These calculated values have been blurred a little, so none is exact

rock-salt magnesium monoxide, Pd$_{\mathrm{i}}$ diffusion, net charge 0; approximate HSE06; migration barrier (in all three dimensions) 0.22 eV
anatase (titanium(IV) oxide), Ti vacancy paired with Ti-site Nb; approximate HSE06; binding energy (positive if they attract) (Nb_Ti(+1) + v_Ti(-4) → Nb_Ti–v_Ti(-3)) 0.76 eV
zinc-blende GaAs [F-43m], Zn on Ga's site next to a vacancy of Ga; approximate HSE06 (remark: Zn_Ga–v_Ga can rearrange into a lower defect; v_Ga can rearrange into a lower defect); binding energy (positive if they attract) (Fermi level at the conduction band's bottom) -0.94 eV
HfO$_2$ (hafnium dioxide) [Pca2$_1$], Hf-site Sr paired with Hf-site Sr; approximate HSE06; binding energy (positive if they attract) (Sr_Hf(-1) + Sr_Hf(0) → Sr_Hf–Sr_Hf(-1)) 0.51 eV
sapphire (aluminium oxide), Al-site Zn paired with O-site C; approximate HSE06 (remark: C_O–Zn_Al(+3) has rearranged away from the named sites); transition level above valence band (+3/+2) 3.2 eV
wurtzite gallium mononitride, Ga vacancy paired with Ga-site Be; approximate HSE06 (remark: Be_Ga–v_Ga can rearrange into a lower defect); binding energy (positive if they attract) (Be_Ga(-1) + v_Ga(-1) → Be_Ga–v_Ga(-2)) -0.21 eV
diamond cubic elemental silicon, N interstitial defect paired with a Sb substitutional; approximate HSE06; binding energy (positive if they attract) (between neutral defects) 1.06 eV
zincite (zinc monoxide), O-site S paired with Zn-site Cu; approximate HSE06 (remark: Cu_Zn–S_O can rearrange into a lower defect; at or just beyond a band edge in HSE06); transition level above valence band (0/-1) 2.43 eV